Estimated by a model fitted to DFT

According to estimated HSE06, the In_Hf-V_Hf complex in monoclinic HfO2 has an association energy for In_Hf(-1) + v_Hf(0) → In_Hf–v_Hf(-1) of 0.23 eV.

At the ML-estimated HSE06 level, the Mo_In-W_In pair in cubic InP (space group F-43m) shows a E_B (neutral) of 0.65 eV.

At the surrogate r2SCAN level, Au in interstitial configuration in charge state +1 in BAs (space group F-43m) (zinc-blende) shows a migration barrier of 1.08 eV.

At the ML-predicted HSE06 level, a complex of Se replacing an As atom and Y at a Ga site in zinc-blende GaAs shows a binding energy for E_F pinned at mid-gap of 0.21 eV.